Estimates from a network trained on simulations for materials that may not exist (not calculations)

formula & space group & case & theory & isochoric heat capacity [MJ/(m³ K)] \\
\hline
tetragonal Rb₄ZrTe₄ & P4₂/nmc, #137 & at 300 K & ML-r2SCAN+rVV10 & 0.96 \\
rhombohedral BaZr(BO₃)₂ & R3̄, #148 & at 300 K & ML-r2SCAN & 2.05 \\
trigonal MgZn₄O₅ & P3m1, #156 & at 300 K & ML-r2SCAN & 2.77 \\
triclinic K₂YScSe₄ & P1, #1 & at 300 K & ML-r2SCAN+rVV10 & 1.44 \\